Output of a DFT surrogate for known or invented materials:

formula; functional; remark; per-atom formation energy [eV atom⁻¹]
amorphous Si–B–C (35 at.% Si, 30 at.% B and 35 at.% C, density 2.375 g/cm³); ML-r2SCAN+rVV10; a learned potential made the glass; 0.30
amorphous Fe₀.₆₁Co₀.₁₇W₀.₀₅B₀.₁₇; ML-r2SCAN meta-GGA; a learned potential made the glass; 0.07
amorphous C36H53Te11 at 1.927 g/cm³; ML-r2SCAN+rVV10; a learned potential made the glass; 0.06
amorphous Al62P26Ge12 oxide; ML-r2SCAN+rVV10; a learned potential made the glass; -2.79
amorphous Sn₀.₀₉Si₀.₂₆Se₀.₆₅; ML-r2SCAN+rVV10; a learned potential made the glass; -0.38
amorphous P₀.₅₅C₀.₁₅H₀.₃ (density 1.937 g/cm³); ML-r2SCAN+rVV10; a learned potential made the glass; 0.13
amorphous Ag₀.₂₆Se₀.₇₄; ML-r2SCAN+rVV10; a learned potential made the glass; 0.04
amorphous Ta₀.₅₇Zn₀.₄₃O₁.₈₅₅; ML-r2SCAN+rVV10; a learned potential made the glass; -2.60
amorphous Si₀.₈₆C₀.₀₈S₀.₀₆ (density 2.347 g/cm³); ML-r2SCAN+rVV10; a learned potential made the glass; 0.22
amorphous AlBOxNy (Al:B = 79:21, O:N = 72:28); ML-r2SCAN+rVV10; a learned potential made the glass; -2.52
amorphous Zr₀.₅₈Co₀.₂₂Hf₀.₁₁W₀.₀₉; ML-r2SCAN meta-GGA; a learned potential made the glass; 0.03
amorphous ZrYOxNy (Zr:Y = 94:6, O:N = 59:41); ML-r2SCAN+rVV10; a learned potential made the glass; -2.81
amorphous Zn34Ge30W26Sn10 oxide; ML-r2SCAN+rVV10; a learned potential made the glass; -1.87
amorphous Y₀.₃₆Al₀.₃₃Sc₀.₂₅La₀.₀₆O₁.₅; ML-r2SCAN+rVV10; a learned potential made the glass; -3.64
amorphous Ge₀.₀₉Sb₀.₃₅Se₀.₅₆; ML-r2SCAN+rVV10; a learned potential made the glass; -0.16
amorphous Hf₀.₄₅Zr₀.₄₁Si₀.₁₄O₂; ML-r2SCAN+rVV10; a learned potential made the glass; -3.59
amorphous SiBOxNy (Si:B = 69:31, O:N = 78:22); ML-r2SCAN+rVV10; a learned potential made the glass; -2.36
amorphous Sn₀.₅₉Si₀.₂₇W₀.₁₄O₂.₁₄; ML-r2SCAN+rVV10; a learned potential made the glass; -2.08
amorphous In₀.₁₁Ge₀.₁₉As₀.₃₆Se₀.₃₄; ML-r2SCAN+rVV10; a learned potential made the glass; -0.13
amorphous As₀.₂₁Se₀.₇₉; ML-r2SCAN+rVV10; a learned potential made the glass; 0.03
amorphous Fe₀.₅₁Y₀.₂₇B₀.₂₂; ML-r2SCAN meta-GGA; a learned potential made the glass; 0.01
amorphous Hf₀.₈Al₀.₀₇Mg₀.₀₇B₀.₀₆O₁.₈₆₅; ML-r2SCAN+rVV10; a learned potential made the glass; -3.60
amorphous Mg74Mo26 oxide; ML-r2SCAN+rVV10; a learned potential made the glass; -2.70
amorphous Si-H-C (24 at.% H and 10 at.% C, balance Si, density 2.402 g/cm³); ML-r2SCAN+rVV10; a learned potential made the glass; 0.22
amorphous Ge₀.₂Te₀.₇₅S₀.₀₅; ML-r2SCAN+rVV10; a learned potential made the glass; 0.06
amorphous Ga₀.₁₈Hf₀.₁₅Te₀.₃₄S₀.₃₃; ML-r2SCAN+rVV10; a learned potential made the glass; -0.66
amorphous Si₀.₇Al₀.₃O₁.₈₅; ML-r2SCAN+rVV10; a learned potential made the glass; -3.00
amorphous Ga₀.₁₁As₀.₃₇Te₀.₃₃Se₀.₁₉; ML-r2SCAN+rVV10; a learned potential made the glass; -0.06
amorphous Fe₀.₇₃Zr₀.₁₈Mg₀.₀₉; ML-r2SCAN meta-GGA; a learned potential made the glass; 0.09
amorphous Ti₀.₂₉Ni₀.₂₄Si₀.₄₇; ML-r2SCAN meta-GGA; a learned potential made the glass; -0.47
amorphous Ta₀.₅₆W₀.₃₉Pb₀.₀₅O₂.₆₂; ML-r2SCAN+rVV10; a learned potential made the glass; -2.63
amorphous Lu₀.₆₈Si₀.₃₂O₁.₆₆; ML-r2SCAN+rVV10; a learned potential made the glass; -3.50